Machine-learning estimates, not calculations

When a film of K(110) on VH2(111) is calculated with estimated r2SCAN+rVV10, the W_sep is 0.73 J/m^2.
When a film of IrO2(100) on AgGaTe2(110) is calculated with estimated r2SCAN+rVV10 (remark: this method failed a lab check: work of separation), the W_sep is 1.45 J/m^2.
We ran estimated r2SCAN+rVV10 on a film of MoP(10-11) on YAg(110) and found that its W_sep is 3 J/m^2.
We ran estimated r2SCAN+rVV10 on Im-3m Ra(110) on P63/mmc Ti2GaN(0001) and found that its W_sep is 1.55 J/m^2.